Learned estimates of DFT results (not first-principles results).

formula; space group; system; method; remark; result
SiWO4; Pnna; (100) surface, from the bulk band edges; ML-HSE06; -; ionization potential 5.85 eV
amorphous hafnium oxide with a Si3Nb metal gate; -; -; ML-r2SCAN; "a learned potential made the glass; this method failed a lab check"; effective work function 3.80 eV